Output of a DFT surrogate for possibly hypothetical materials (not calculations)

Crystal	Symmetry	Case	Method	Remark	Result
Cu3Au(111) on Sc2Si2O7(111) (thortveitite structure)	-	-	ML-r2SCAN+rVV10	this method failed a lab check	work of separation 0.72 J/m²
melt-quenched amorphous Ge70Si9As17Se4	-	-	an ML model of a learned potential	-	density 4.73 g/cm³
AZTS (Ag2ZnSnS4)	I-4, tetragonal	point defect Ag_Zn	ML-r2SCAN with HSE06 band edges	further charges may be stable	transition level above valence band (0/-1) 0.49 eV
AlSi3N5	P21/m, monoclinic	point defect Si_Al	ML-HSE06	further charges may be stable	transition level above valence band (0/-1) 4.39 eV
junction between InGaN (In content 25%) and AlInN (Al content 6.25%), coherently strained to (0001)-oriented ZnO	-	-	ML-HSE06 with spin–orbit coupling	this method failed a lab check	hole barrier from the first layer into the second -0.45 eV
Cu2VBr6	R-3, rhombohedral	-	ML-HSE06	-	predicted band gap 0.29 eV
SrPbLa8Si6O26	P3, trigonal	-	ML-r2SCAN	-	energy of formation -3.44 eV/atom
Fr3AlH6	Fm-3m	(110) surface	ML-r2SCAN	-	ionization energy 3.68 eV